Estimated by a model fitted to DFT

compound & symmetry & case & theory & result \\
\hline
cubic diamond (C) & - & vacancy complexed with copper at an interstitial site & estimated hybrid DFT (HSE06) & pair binding energy for (V$_{C}$-Cu$_{i}$)$^{1+}$ formed from V$_{C}^{0}$ + Cu$_{i}^{1+}$ (energy cost of separating the pair) 4.31 eV \\
hexagonal GaN & #186 & Ge$_{i}$ diffusion, wurtzite, q = 0 & ML-predicted hybrid DFT (HSE06) & migration barrier 1.17 eV \\